Calculated results with some random noise added

Calculations on W replacing a Hf atom beside Sc at a Hf site in HfZrO4 (Pc) (an ordered alloy) with approximate HSE06 (remark: some electrons of Sc_Hf–W_Hf(-4) may be the host's own; some electrons of Sc_Hf–W_Hf(-5) may be the host's own) yield a E_C − ε(-4/-5) of 0.16 eV.
Calculations on Ta at a Hf site paired with a N_i interstitial in monoclinic HfO2 (P21/c) with approximate HSE06 (remark: Ta_Hf–N_i(-2) can rearrange into a lower defect; Ta_Hf–N_i can rearrange into a lower defect; N_i(-3) can rearrange into a lower defect; the host may rearrange around N_i(-3); N_i can rearrange into a lower defect) yield a charge-conserving binding energy for Ta_Hf(+1) + N_i(-3) → Ta_Hf–N_i(-2) of 0.43 eV.
With approximate HSE06, we obtain for a nearest-neighbor pair of sulfur replacing a nitrogen atom and manganese in place of one gallium atom in wurtzite GaN a reaction energy gain for Mn_Ga(0) + S_N(+1) → Mn_Ga–S_N(+1) of 0.57 eV.
Calculations on the In_Zn-Na_Zn pair in wurtzite ZnO with approximate HSE06 (remark: a level of Na_Zn may be missing) yield a binding energy associated with In_Zn(+1) + Na_Zn(-1) → In_Zn–Na_Zn(0) of 0.72 eV.
Calculations on substitutional As on the Si site directly beside Mg occupying one Si site in 4H-SiC with approximate HSE06 yield a E(+1/0) − E_VBM of 0.72 eV.
With approximate HSE06, we obtain for a nearest-neighbor pair of a F atom at an interstitial site and substitutional W on the In sublattice in crystalline InGaZnO4, with Ga and Zn ordered in rows (remark: W_In(+3) may not be converged; F_i can rearrange into a lower defect) a binding energy for E_F pinned at the valence band's top of 0.25 eV.
With approximate HSE06, we obtain for a vacancy on the Se site beside In replacing a Zn atom in zinc-blende ZnSe a complex binding energy for total charge +3 of -1.19 eV.
With approximate HSE06, we obtain for Li substituting for Ga and substitutional Fe on the Ga site on neighbouring sites in β-Ga2O3 a 0/-1 thermodynamic level below the CBM of 3.55 eV.
With approximate HSE06, we obtain for P substituting for Si beside Bi replacing a Si atom in silicon a complex binding energy, Bi_Si(0) + P_Si(+1) → Bi_Si–P_Si(+1) of -0.07 eV.
Calculations on the Y_Al-V_O pair in α-Al2O3 with approximate HSE06 yield a binding energy (positive if they attract) (Y_Al(0) + v_O(-1) → Y_Al–v_O(-1)) of 2.22 eV.
Calculations on P at a site normally held by Si and S at a site normally held by O side by side in α-quartz SiO2 with approximate HSE06 (remark: S_O(+2) may not be converged; the host may rearrange around S_O(+2)) yield a binding energy (positive if they attract) (Fermi level at the valence band's top) of -1.22 eV.
With approximate r2SCAN, we obtain for interstitial vanadium diffusion in anatase titanium dioxide (I41/amd) (q = +5) an Em (3D) of 1.66 eV.